# Neural-network predictions for possibly hypothetical materials

[ML-DFT-r2SCAN] non-crystalline 48.6La₂O₃-25.7B₂O₃-9.2Al₂O₃-16.5TiO₂ (mol%) (remark: a learned potential made the glass): static dielectric constant ε0 = 17.8
[ML-DFT-r2SCAN] non-crystalline Zn₁₉As₈S₄₁Se₃₂ (remark: a learned potential made the glass): static dielectric constant ε0 = 9.4
[ML-DFT-r2SCAN] non-crystalline 75ZnO-16.9Ga₂O₃-8.1In₂O₃ (mol%) (remark: a learned potential made the glass): static dielectric constant ε0 = 12.8
[ML-DFT-r2SCAN] amorphous Si31Al29Zr26B14 oxide (remark: a learned potential made the glass): static dielectric constant ε0 = 8.5
[ML-DFT-r2SCAN] non-crystalline Al₀.₅₄Zr₀.₃₉Ta₀.₀₅La₀.₀₂O₁.₂₂₆N₀.₃₄₆ (remark: a learned potential made the glass): static dielectric constant ε0 = 16.8
[ML-DFT-r2SCAN] amorphous Sn35Mg26In24Co15 oxide (remark: a learned potential made the glass): static dielectric constant ε0 = 14.2
[ML-DFT-r2SCAN] non-crystalline Si₀.₆₁Al₀.₃₂Ba₀.₀₇O₁.₀₁₈N₀.₅₀₁ (remark: a learned potential made the glass): static dielectric constant ε0 = 7.6
[ML-DFT-r2SCAN] amorphous Si66Al19Lu10Ni5 oxynitride with 32% N (remark: a learned potential made the glass): static dielectric constant ε0 = 7.6
[ML-DFT-r2SCAN] non-crystalline 72.4SiO₂-14.9Ta₂O₅-12.6CaO (mol%) (remark: a learned potential made the glass): static dielectric constant ε0 = 7.22
[ML-DFT-r2SCAN] amorphous Hf54Ni37Si9 oxide (remark: a learned potential made the glass): static dielectric constant ε0 = 15.9
[ML-DFT-r2SCAN] non-crystalline 42.7Ga₂O₃-28.2In₂O₃-29.1SiO₂ (mol%) (remark: a learned potential made the glass): static dielectric constant ε0 = 11.4
[ML-DFT-r2SCAN] non-crystalline Y₅₁H₃₀O₁₉ (1.941 g/cc) (remark: a learned potential made the glass): static dielectric constant ε0 = 14.6